Rough figures, taken from calculations and perturbed at random

crystal & system & theory & transition level above valence band (+3/+1) [eV] \\
\hline
4H-SiC & fluorine atom occupying a carbon site next to a Ti_Si substitution & approximate HSE06 & 0.62 \\